Formula  Symmetry  System  Theory  Remark  Result
C8H10CuN4O6  P-1  -  ML-r2SCAN+rVV10  -  K_0 23 GPa
rhombohedral Ba₂Pd₇O₁₆  R-3, No. 148  -  ML-r2SCAN  -  electronic part of the relative permittivity (ε_el) 8
Si-doped Co at 900 K  -  -  ML-r2SCAN  -  grain boundary segregation free energy -0.3 eV
monoclinic YBiSe₃  P2₁/m, No. 11  Te_Bi defect, at the defect's most favorable μ limit  ML-r2SCAN+rVV10 with HSE06 band edges  further charges may be stable  formation energy with the Fermi level at midgap 0.9 eV
orthorhombic SrCaHf₂O₆(132) surface  Imm2, No. 44  -  ML-r2SCAN  -  ionization potential (IP) 5.6 eV
6H-SiC (000-1) with a Ru₂B₃ overlayer  -  -  ML-r2SCAN with HSE06 band edges  this method failed a lab check  barrier height Φ_Bn 0.8 eV
crystalline Nb₃Ru/a-HfSiO₄ interface, interfacial oxygen 2 nm⁻²  -  -  ML-r2SCAN  a learned potential made the glass; this method failed a lab check  metal gate effective work function 4.2 eV
Mo(110) on TiAl-ended Ti3AlC(001) (antiperovskite structure)  -  -  ML-r2SCAN+rVV10  this method failed a lab check  reversible work per unit area to separate the interface into two free surfaces 3.9 J/m^2
amorphous GaPbTe (atomic ratio Ga:Pb:Te = 61:8:31)  -  -  ML-r2SCAN+rVV10  a learned potential made the glass  per-atom formation energy -0.1 eV per atom
Ba0.5Pb0.5Hf0.25Ti0.75O3/KTaO3 on BiSc0.75In0.25O3(001)  -  -  an ML model of a dielectric-dependent hybrid + SOC  this method failed a lab check  conduction band lineup (second layer measured from the first layer) 0.3 eV
gallium nitride (0001) with a strontium monosilicide overlayer  -  -  ML-r2SCAN with HSE06 band edges  this method failed a lab check  barrier height Φ_Bn 0.3 eV
triclinic CaHg₂Os₂F₁₄  P1, No. 1  -  ML-r2SCAN and HSE06  -  static k value 6.5
tetragonal MnCo₁₀Ag₄Al₅  I4/m, No. 87  -  ML-r2SCAN  -  K_0 146 GPa
amorphous SiAsTe (atomic ratio Si:As:Te = 11:23:66)  -  -  ML-r2SCAN+D3  a learned potential made the glass  estimated E_g excluding tail states 1.1 eV
amorphous AsTeS (atomic ratio As:Te:S = 33:33:34)  -  -  ML-r2SCAN+rVV10  a learned potential made the glass  tensile modulus 18 GPa
silicon (110) with a NbRh₃ overlayer  -  -  ML-r2SCAN with HSE06 band edges  this method failed a lab check  barrier height Φ_Bn 0.6 eV
amorphous B–La–O (21.6 at.% B, 18.4 at.% La and 60 at.% O)  -  -  ML-r2SCAN with HSE06's shift  a learned potential made the glass; this method failed a lab check  estimated E_g (Tauc) 6.2 eV
orthorhombic Zr₂O(PO₄)₂  Cccm, No. 66  -  ML-r2SCAN  -  hole mass 3.2 mₑ
rhodium (111) bonded to Sr-terminated orthorhombic perovskite-type strontium hafnate (010)  -  -  ML-r2SCAN+rVV10 with HSE06 band edges  -  barrier height Φ_Bn 2.8 eV
hexagonal Zr₅As₃O(0001) surface  P6₃/mcm, No. 193  -  ML-r2SCAN  -  surface energy per unit area 1.3 J/m^2
tetragonal BaRuRhP₂  I-4m2, No. 119  Rh–Ru exchange defect, charge: 0  ML-r2SCAN  -  E_f (close antisite pair) 0.2 eV
monoclinic PdAu₃Ga₂  C2/m, No. 12  -  ML-r2SCAN  -  estimated bandgap 0.0 eV
amorphous Sb68Mg32 oxide  -  -  ML-r2SCAN  a learned potential made the glass  ΔE_form -2.1 eV per atom
CaLaAgTe3  P21/m  Li on Ca's site, in the growth that favours it most  ML-r2SCAN+rVV10 with HSE06 band edges  further charges may be stable  formation energy with the Fermi level at midgap 0.4 eV